Surrogate-model predictions

Task: estimate the estimated HSE result for Ta on Zr's site next to interstitial Li in monoclinic ZrO2 in P21/c.
Answer: binding energy (positive if they attract) (Ta_Zr(0) + Li_i(0) → Ta_Zr–Li_i(0)) 0.31 eV